# Machine-learning estimates for possibly hypothetical materials

Calculations on Cd2SnSeS2 in Cmc2_1 with ML-r2SCAN+rVV10 yield a directionally averaged lattice thermal conductivity κl at room temperature for a monoisotopic composition (Peierls–Boltzmann equation, r2SCAN) of 1.94 W/m·K.
With ML-r2SCAN+rVV10 with HSE06 band edges, we obtain for cubic NbRuSb(100) with a fcc Ag(111) overlayer, coincidence cell 3 (remark: this method failed a lab check) an electron Schottky barrier of 0.29 eV.